# Properties predicted by machine learning for possibly hypothetical materials

With ML-r²SCAN+rVV10 with HSE06 band edges, we obtain for P on Si's site in SiO2 (Ibam) (remark: further charges may be stable) a (0/+1) level relative to the valence band maximum of 5.75 eV.

With ML-r²SCAN+U, we obtain for TiMnMoPdO6 (C2) an effective hole mass of 4.3 m_0.

With ML-r2SCAN meta-GGA, we obtain for the (001) Ca5Ni3Rh3Au3 surface (P21/c) a surface energy σ of 1.07 J/m2.

With ML-r²SCAN with HSE06 band edges, we obtain for Rh_i in Y3RhO6 (R-3) (remark: further charges may be stable) a (0/+1) level relative to the valence band maximum of 1.71 eV.

Calculations on amorphous FeCoTa (atomic ratio Fe:Co:Ta = 71:15:14) with ML-r2SCAN meta-GGA (remark: a learned potential made the glass) yield a volumetric mass density of 9.72 g/cm^3.

With ML-r²SCAN+rVV10, we obtain for a film of monoclinic ZrO2 (11-1) on Cu2ZnSnS4 (001) (remark: this method failed a lab check) a work of separation of 0.88 J/m2.

With ML-r²SCAN+rVV10, we obtain for a film of MgI2 (0001) on HfSiO4 (100) (remark: this method failed a lab check) a work of separation of 0.27 J/m2.

Calculations on Ta2Al3ZnGa6 (P-4m2) with ML-r2SCAN meta-GGA yield an average linear thermal expansion coefficient at 300 K of 11.7 ×10⁻⁶ K⁻¹.